Estimates for ideal, clean interfaces

* tetragonal TaTe4(100) on cubic CaO(100): ML-r²SCAN+rVV10 (remark: this method failed a lab check: work of separation) work of separation 0.41 J/m²
* orthorhombic Hf3AlN(010) on hexagonal V2GaC(0001): ML-r²SCAN+rVV10 work of separation 4.29 J/m²
* cubic YB6(111) on cubic Fe(110): ML-r²SCAN+rVV10 work of separation 3.22 J/m²
* R3m NiS(02-21) on Fm-3m HoS(100): ML-r²SCAN+rVV10 work of separation 1.68 J/m²
* TiSi2(111) (Fddd) on rhombohedral KPrTe2(10-14): ML-r²SCAN+rVV10 (remark: this method failed a lab check: work of separation) work of separation 0.65 J/m²
* hexagonal La(0001) on tetragonal TiGa3(101): ML-r²SCAN+rVV10 work of separation 2.8 J/m²
* hexagonal HfB2(0001) on rhombohedral KTbS2(0001): ML-r²SCAN+rVV10 (remark: this method failed a lab check: work of separation) work of separation 0.7 J/m²
* cubic BaMoO3(111) on cubic NaBr(100): ML-r²SCAN+rVV10 (remark: this method failed a lab check: work of separation) work of separation 0.44 J/m²